These calculated values have been blurred a little, so none is exact

| Compound | Symmetry | System | Method | Remark | E<sub>mig</sub> along [0 1 0] [eV] |
|---|---|---|---|---|---|
| alumina (Al<sub>2</sub>O<sub>3</sub>) | C2/m | migration of the hafnium interstitial, θ-phase, q = +2 | approximate r2SCAN | r2SCAN's barrier changed by +0.30 eV from the smaller supercell to the larger, so it may not be converged in the cell's size | 2.13 |
| gallium oxide (Ga<sub>2</sub>O<sub>3</sub>) | C2/m | migration of the chlorine interstitial, β-phase, q = -1 | approximate r2SCAN | - | 0.02 |